a stack with a mixed oxide of ytterbium (75%) and gallium (25%) between amorphous SiO2 and amorphous HfO2 was studied in ML-DFT-r2SCAN (remark: a learned potential made the glass; this method failed a lab check; the HfO2 is largely crystalline), where its threshold voltage shift ΔVth equals -0.182 V.

non-crystalline Si9Sb8Te15Se68 (at.%) was studied in an ML model of a learned potential, where its density (d) equals 4.39 g/cc.